Surrogate-model predictions

At the estimated HSE06 level, the Nb_Ce-V_Ce pair in fluorite CeO2 (remark: shallow levels aren't counted) shows a transition level above valence band (+2/+1) of 0.83 eV.
According to estimated HSE06, Ca at a site normally held by Al next to interstitial Mn in α-Al2O3 has a binding energy (attraction positive) for Ca_Al(-1) + Mn_i(+2) → Ca_Al–Mn_i(+1) of 1.17 eV.
According to ML-predicted HSE06, Co_i [0] in orthorhombic YF3 has a long-range migration barrier of 0.67 eV.
At the surrogate HSE06 level, Al on W's site next to Na on W's site in 2H-WS2 (space group P63/mmc) (remark: shallow levels aren't counted) shows a ε(-2/-3) above the valence band maximum of 0.95 eV.
According to ML-HSE06, a Cr_i interstitial beside interstitial Cr in HfO2 (space group Pca21) has an association energy for Cr_i(+3) + Cr_i(+3) → Cr_i–Cr_i(+6) of -1.19 eV.
At the surrogate r2SCAN level, Ta hopping via vacancies in GaSb (space group F-43m) (zinc-blende, on Ga's site, paired with a vacancy of Ga, charge 0) shows an energy barrier for diffusion (excluding formation) of 1.83 eV.
At the ML-estimated HSE06 level, a complex of a Si atom occupying a La site and a K interstitial in rhombohedral LaAlO3 shows a reaction energy gain for Si_La(-1) + K_i(+1) → Si_La–K_i(0) of 0.86 eV.
According to surrogate r2SCAN, Sb(i) in charge state +5 in GeO2 (α-quartz) has a long-range migration barrier of 1.66 eV.